Estimates, from a fitted model

Columns: ML-estimated band gap [eV]; ML-estimated thermal conductivity κ [W m⁻¹ K⁻¹]; ML-estimated linear coefficient of thermal expansion [×10⁻⁶ K⁻¹]; ML-estimated energy of formation [eV/atom]
KSrAsS4 is 2.9 1.26 23.9 -1.17
FAu2.6Rh0.4Se4 is 1.0 0.77 16.6 -0.29
Cs2.4Rb0.6As7 is 1.5 0.66 31.2 -0.43
MoN2 is 1.5 56 5.0 -0.25
Te0.09Se0.91 is 1.7 0.99 29.2 0.01
LiLaGeSe4 (Ama2) is 2.2 1.07 13.6 -1.31
Ga0.32In0.68P is 1.7 15.4 5.4 -0.40
AgBeAsS3 is 2.2 0.86 13.0 -0.47
Y4SnS7 is 2.1 1.29 11.6 -1.99
K8In2Ag2Ge3Se14 is 2.2 0.480 23.1 -0.90
ZrReO4 is 1.2 6.6 4.5 -2.66
SbCl is 1.5 1.24 32.7 -0.55
PbS1.9O0.1 is 1.2 0.99 16.6 -0.39
SnGa(TlTe2)2 is 0.62 0.436 17.5 -0.36
Cs3As3PbS7 is 2.0 0.466 27.6 -0.71
CdNb3TlCl11 is 1.5 0.85 21.7 -1.40
MnNd2O5 is 1.8 2.84 9.1 -3.14
TlS6P3Pb is 2.1 0.75 16.5 -0.35
FeO1.97S0.03 is 1.6 10.8 9.2 -1.43
orthorhombic CsGd2Ag1.2Tl1.8Se5 (Cmcm) is 1.6 0.447 17.6 -1.30
SnZr0.86Ti0.14Se3 is 0.9 0.93 11.7 -1.04
TlNbS3 is 0.9 0.93 15.2 -0.86
Ga0.4Al0.6CrO3 is 3.3 5.2 7.3 -2.68
Cd3Mo2S7 is 1.6 1.99 10.2 -0.71
Gd2SSe2 is 2.0 1.48 12.2 -2.23
V3As1.88P0.12O9 (P4bm) is 0.9 2.71 15.1 -2.12
Cs2SnBr0.29Cl5.71 is 4.4 0.69 40.1 -1.79
CaN5SnY3 is 2.1 3.63 9.6 -1.43
monoclinic Mn2Sn2P3As (C2) is 0.67 4.28 10.3 -0.24
Ag2Ge2Hg3S8 is 2.0 0.437 9.1 -0.33
RbDyCdTe3 is 1.8 0.76 21.5 -1.19
CsTi5FeO12 is 2.1 2.17 8.3 -3.00